Machine-learning estimates for materials that may not exist (not simulated directly):

We ran ML-r2SCAN on Ca3Ti on amorphous ZrO2 (remark: a learned potential made the glass) and found that its unrelaxed work of separation is 3.68 J m⁻².

We ran ML-r2SCAN on crystalline VWN$_2$ on a HfO$_2$ substrate, with 4.5 interfacial O atoms per nm² (remark: a learned potential made the glass) and found that its unrelaxed work of separation is 3.82 J m⁻².

When PtNb on a ZrO$_2$ substrate is calculated with ML-r2SCAN (remark: a learned potential made the glass), the unrelaxed work of separation is 3.13 J m⁻².

We ran ML-r2SCAN on crystalline Cu$_3$Ni on an Al$_2$O$_3$ substrate, with 4.5 interfacial O atoms per nm² (remark: a learned potential made the glass) and found that its unrelaxed work of separation is 2.09 J m⁻².

When Hf$_3$Ir on a ZrO$_2$ substrate is calculated with ML-r2SCAN (remark: a learned potential made the glass), the unrelaxed work of separation is 4.26 J m⁻².

When Y3Ga on amorphous HfO2 with 7 O/nm² between them is calculated with ML-r2SCAN (remark: a learned potential made the glass), the unrelaxed work of separation is 3.64 J m⁻².

When Hf$_3$Lu on a SiO$_2$ substrate is calculated with ML-r2SCAN (remark: a learned potential made the glass), the unrelaxed work of separation is 3.29 J m⁻².

We ran ML-r2SCAN on largely disordered Ti$_3$Sc on a SiO$_2$ substrate (remark: a learned potential made the glass) and found that its unrelaxed work of separation is 4.04 J m⁻².

When Ti$_3$Co on a HfSiO$_4$ substrate is calculated with ML-r2SCAN (remark: a learned potential made the glass), the unrelaxed work of separation is 2.86 J m⁻².

When Sb$_3$Hf on an Al$_2$O$_3$ substrate is calculated with ML-r2SCAN (remark: a learned potential made the glass), the unrelaxed work of separation is 0.57 J m⁻².

When largely disordered La on a HfSiO$_4$ substrate, with 4.5 interfacial O atoms per nm² is calculated with ML-r2SCAN (remark: a learned potential made the glass), the unrelaxed work of separation is 3.05 J m⁻².

When Rh$_3$Fe on a HfO$_2$ substrate is calculated with ML-r2SCAN (remark: a learned potential made the glass), the unrelaxed work of separation is 1.76 J m⁻².

We ran ML-r2SCAN on Re on a HfO$_2$ substrate, with 7 interfacial O atoms per nm² (remark: a learned potential made the glass) and found that its unrelaxed work of separation is 2.40 J m⁻².

When AgTa on a ZrO$_2$ substrate is calculated with ML-r2SCAN (remark: a learned potential made the glass), the unrelaxed work of separation is 1.04 J m⁻².

We ran ML-r2SCAN on Nb$_3$Hf on a ZrO$_2$ substrate (remark: a learned potential made the glass) and found that its unrelaxed work of separation is 3.68 J m⁻².

We ran ML-r2SCAN on IrY on amorphous SiO2 (remark: a learned potential made the glass) and found that its unrelaxed work of separation is 1.94 J m⁻².

We ran ML-r2SCAN on Rh$_3$Zr on a ZrO$_2$ substrate (remark: a learned potential made the glass) and found that its unrelaxed work of separation is 2.75 J m⁻².

When crystalline Zr3Os on amorphous ZrO2 is calculated with ML-r2SCAN (remark: a learned potential made the glass), the unrelaxed work of separation is 4.27 J m⁻².

When Ta3Mo on amorphous Al2O3 is calculated with ML-r2SCAN (remark: a learned potential made the glass), the unrelaxed work of separation is 2.92 J m⁻².

We ran ML-r2SCAN on crystalline HfGaMg$_2$ on a HfO$_2$ substrate (remark: a learned potential made the glass) and found that its unrelaxed work of separation is 2.67 J m⁻².

We ran ML-r2SCAN on crystalline HfW on an Al$_2$O$_3$ substrate (remark: a learned potential made the glass) and found that its unrelaxed work of separation is 3.88 J m⁻².

We ran ML-r2SCAN on Zr$_3$Zn on a ZrO$_2$ substrate (remark: a learned potential made the glass) and found that its unrelaxed work of separation is 3.79 J m⁻².

When V$_3$Pt on an Al$_2$O$_3$ substrate, with 7 interfacial O atoms per nm² is calculated with ML-r2SCAN (remark: a learned potential made the glass), the unrelaxed work of separation is 2.05 J m⁻².

We ran ML-r2SCAN on crystalline W$_3$VN$_4$ on an Al$_2$O$_3$ substrate, with 2 interfacial O atoms per nm² (remark: a learned potential made the glass) and found that its unrelaxed work of separation is 2.44 J m⁻².

When HfTl on amorphous HfO2 with 2 O/nm² between them is calculated with ML-r2SCAN (remark: a learned potential made the glass), the unrelaxed work of separation is 2.90 J m⁻².

We ran ML-r2SCAN on CoTa on an Al$_2$O$_3$ substrate (remark: a learned potential made the glass) and found that its unrelaxed work of separation is 2.57 J m⁻².

When crystalline MoCrC$_2$ on an Al$_2$O$_3$ substrate, with 2 interfacial O atoms per nm² is calculated with ML-r2SCAN (remark: a learned potential made the glass), the unrelaxed work of separation is 2.02 J m⁻².

We ran ML-r2SCAN on crystalline Zr3HfC4 on amorphous Al2O3 with 4.5 O/nm² between them (remark: a learned potential made the glass) and found that its unrelaxed work of separation is 2.58 J m⁻².

When crystalline Os3Bi on amorphous Al2O3 is calculated with ML-r2SCAN (remark: a learned potential made the glass), the unrelaxed work of separation is 0.45 J m⁻².

When HfCo on a SiO$_2$ substrate is calculated with ML-r2SCAN (remark: a learned potential made the glass), the unrelaxed work of separation is 2.39 J m⁻².

We ran ML-r2SCAN on Ag$_3$Al on an Al$_2$O$_3$ substrate (remark: a learned potential made the glass) and found that its unrelaxed work of separation is 0.89 J m⁻².

We ran ML-r2SCAN on Y$_3$Si on a HfO$_2$ substrate (remark: a learned potential made the glass) and found that its unrelaxed work of separation is 3.71 J m⁻².